Properties predicted by machine learning for known or invented materials

When lanthanum calcium oxide (La4Ca3O9) (space group #12) is calculated with ML-HSE06, the predicted bandgap is 4.78 eV.

When TiInSbO6 (space group #163) is calculated with ML-HSE06, the predicted bandgap is 4.08 eV.

When Tl3As6Ir8Pt3Se13 (space group Imm2) is calculated with ML-HSE06, the predicted bandgap is 0.00 eV.

When K(BF4)Xe2 (space group P-1) is calculated with ML-HSE06, the predicted bandgap is 5.88 eV.

We ran ML-HSE06 on zinc hafnium fluoride (ZnHfF6) (space group #225) and found that its predicted bandgap is 8.55 eV.

When SrMgPd2Sn (space group I-4m2) is calculated with ML-HSE06, the predicted bandgap is 0.00 eV.

We ran ML-HSE06 on Ba7CoFe8B16O44 (space group Pm) and found that its predicted bandgap is 3.22 eV.

When C4H14ClErO9 (space group C2/c) is calculated with ML-DD-r2SCANH with spin-orbit coupling (remark: 4f levels left out), the predicted bandgap is 9.42 eV.

When LiS2Cl (space group Cmce) is calculated with ML-HSE06, the predicted bandgap is 2.47 eV.

We ran ML-HSE06 on tin niobium oxide (Sn2Nb2O7) (space group #63) and found that its predicted bandgap is 2.13 eV.

We ran ML-HSE06 on Na2SiS3 (space group #44) and found that its predicted bandgap is 3.12 eV.

When C2H7ClN4S (space group P21/c) is calculated with ML-HSE06, the predicted bandgap is 4.58 eV.

We ran ML-HSE06 on cesium copper hafnium selenide (CsCuHfSe3) (space group #11) and found that its predicted bandgap is 1.19 eV.

We ran ML-HSE06 on potassium magnesium zirconium fluoride (KMgZrF7) (space group #2) and found that its predicted bandgap is 8.64 eV.

We ran ML-HSE06 on cesium palladium bromide (Cs3PdBr5) (space group #127) and found that its predicted bandgap is 2.93 eV.

We ran ML-HSE06 on Y2CaO2S2 (space group #24) and found that its predicted bandgap is 4.02 eV.

When C2H4N2P2 (space group #14) is calculated with ML-HSE06, the predicted bandgap is 4.16 eV.

We ran ML-HSE06 on CrHAs2O6 (space group #6) and found that its predicted bandgap is 4.57 eV.

When C11H16O6 (space group #36) is calculated with ML-HSE06, the predicted bandgap is 5.84 eV.

When GeB4O7 (space group Pmn21) is calculated with ML-DD-RSH-CAM with spin-orbit coupling, the predicted bandgap is 6.80 eV.

We ran ML-HSE06+D3 on Hf20H18O2Cl4 (space group #12) and found that its predicted bandgap is 0.00 eV.

When MoWSeS3 (space group #156) is calculated with ML-HSE06, the predicted bandgap is 1.09 eV.

When Si2O(AlO3)2 (space group R-3) is calculated with an ML model of an optimally tuned hybrid, the predicted bandgap is 9.49 eV.

When Mg4Y2O7 (space group P-1) is calculated with ML-HSE06, the predicted bandgap is 5.49 eV.

When HfV6O17 (space group C2/m) is calculated with ML-HSE06, the predicted bandgap is 3.16 eV.

When Al15Be6KTe8As14 (space group #115) is calculated with ML-HSE06, the predicted bandgap is 1.80 eV.

When UOBr2 (space group #55) is calculated with ML-HSE06, the predicted bandgap is 2.57 eV.

When LiCu3Ti2O6 (space group P63/mcm) is calculated with ML-DD-r2SCANH, the predicted bandgap is 2.64 eV.

We ran ML-HSE06 on B21O17N (space group P-1) and found that its predicted bandgap is 3.52 eV.

When CaMn3 intermetallic (space group #59) is calculated with ML-HSE06, the predicted bandgap is 0.00 eV.

We ran ML-HSE06 on titanium tungsten nitride (Ti5W2N5) (space group #139) and found that its predicted bandgap is 0.00 eV.

When AgZn2Al2TaBa2S10 (space group #121) is calculated with ML-GW (G0W0 from r2SCAN), the predicted bandgap is 2.83 eV.